Estimated by a model fitted to DFT

garnet Y3Al5O12 (space group Ia-3d), rhenium interstitial migration, q = +2 by ML-estimated DFT (r2SCAN) => migration barrier 1.3 eV
Si (elemental silicon), copper interstitial adjacent to the vacancy by surrogate hybrid DFT (HSE06) => binding energy (positive if they attract) (v_Si(-1) + Cu_i(+1) → v_Si–Cu_i(0)) 1.69 eV
2H-MoS2 (space group P63/mmc), Mg on Mo's site next to interstitial N by estimated hybrid DFT (HSE06) (remark: shallow levels aren't counted) => transition level above valence band (+1/0) 0.09 eV
α-quartz silicon(IV) oxide (space group P3_221), calcium incorporated on the silicon sublattice adjacent to aluminum incorporated on the silicon sublattice by ML-predicted hybrid DFT (HSE06) => binding energy (positive if they attract) (Al_Si(0) + Ca_Si(0) → Al_Si–Ca_Si(0)) 1.92 eV
zircon-type ZrSiO4 (space group I4_1/amd), indium interstitial migration, q = +1 by surrogate hybrid DFT (HSE06) => migration barrier 0.2 eV
GaAs (gallium monoarsenide), gallium monovacancy adjacent to germanium incorporated on the gallium sublattice by ML-hybrid DFT (HSE06) => binding energy (positive if they attract) (Ge_Ga(+1) + v_Ga(-3) → Ge_Ga–v_Ga(-2)) 0.92 eV
c-boron nitride, scandium incorporated on the boron sublattice adjacent to beryllium incorporated on the boron sublattice by ML-predicted hybrid DFT (HSE06) => binding energy (positive if they attract) (Fermi level at the conduction band's bottom) -0.11 eV
GaN (gallium mononitride), cobalt interstitial adjacent to germanium incorporated on the gallium sublattice by estimated hybrid DFT (HSE06) => binding energy (positive if they attract) (between neutral defects) -0.36 eV
4H-SiC (space group P63mc), Ag on C's site next to interstitial H by ML-hybrid DFT (HSE06) => binding energy (positive if they attract) (Fermi level at the conduction band's bottom) 0.09 eV
2H-tungsten(IV) sulfide (space group P6_3/mmc), molybdenum incorporated on the tungsten sublattice adjacent to molybdenum incorporated on the tungsten sublattice by surrogate hybrid DFT (HSE06) => binding energy (positive if they attract) (between neutral defects) -0.17 eV
zinc-blende GaP (space group F-43m), Se on P's site next to a vacancy of P by ML-predicted hybrid DFT (HSE06) => binding energy (positive if they attract) (Se_P(+1) + v_P(+1) → Se_P–v_P(+2)) -0.11 eV
AlN (aluminium nitride), potassium incorporated on the aluminum sublattice adjacent to chlorine incorporated on the nitrogen sublattice by estimated hybrid DFT (HSE06) => binding energy (positive if they attract) (Cl_N(+2) + K_Al(0) → Cl_N–K_Al(+2)) 1.16 eV
C (space group Fd-3m), Au on C's site next to Ge on C's site by ML-predicted hybrid DFT (HSE06) (remark: shallow levels aren't counted) => transition level above valence band (0/-1) 2.03 eV
baddeleyite (zirconium(IV) oxide), fluorine interstitial adjacent to arsenic incorporated on the oxygen sublattice by ML-estimated hybrid DFT (HSE06) => binding energy (positive if they attract) (As_O(-1) + F_i(-1) → As_O–F_i(-2)) 0.24 eV
Si2N2O (space group Cmc21), Re on Si's site next to Sn on Si's site by ML-estimated hybrid DFT (HSE06) => binding energy (positive if they attract) (Fermi level at the valence band's top) -0.16 eV
bixbyite diindium trioxide (space group Ia-3), titanium incorporated on the indium sublattice adjacent to copper incorporated on the indium sublattice by estimated hybrid DFT (HSE06) => binding energy (positive if they attract) (Cu_In(-2) + Ti_In(+1) → Cu_In–Ti_In(-1)) 0.91 eV
monoclinic hafnium(IV) oxide (space group P2_1/c), rhenium incorporated on the hafnium sublattice adjacent to fluorine incorporated on the oxygen sublattice by estimated hybrid DFT (HSE06) (remark: shallow levels aren't counted) => transition level above valence band (+1/0) 4.53 eV
Ge (germanium), copper interstitial adjacent to a substitutional gallium impurity by estimated hybrid DFT (HSE06) => binding energy (positive if they attract) (Ga_Ge(-1) + Cu_i(+1) → Ga_Ge–Cu_i(0)) 0.41 eV
zircon-type hafnium(IV) silicate, silicon monovacancy adjacent to beryllium incorporated on the silicon sublattice by estimated hybrid DFT (HSE06) => binding energy (positive if they attract) (between neutral defects) 1.4 eV
rutile tin(IV) oxide (space group P4_2/mnm), manganese interstitial adjacent to silicon incorporated on the tin sublattice by estimated hybrid DFT (HSE06) => binding energy (positive if they attract) (between neutral defects) 0.8 eV
hexagonal lanthanum sesquioxide (space group P-3m1), V_O-mediated Cl_O diffusion, q = +3 by estimated hybrid DFT (HSE06) => migration barrier 1.38 eV
tetragonal strontium titanium trioxide (space group I4/mcm), antimony incorporated on the titanium sublattice adjacent to carbon incorporated on the strontium sublattice by ML-estimated hybrid DFT (HSE06) => binding energy (positive if they attract) (Fermi level at the host's own trapped hole's level) 0.15 eV
rhombohedral LaAlO3 (space group R-3c), Be on Al's site next to N on O's site by surrogate hybrid DFT (HSE06) => binding energy (positive if they attract) (Be_Al(+2) + N_O(+4) → Be_Al–N_O(+6)) 1.56 eV
rhombohedral lithium metatantalate (space group R3c), gold interstitial migration, q = +3 by estimated hybrid DFT (HSE06) => migration barrier 2.23 eV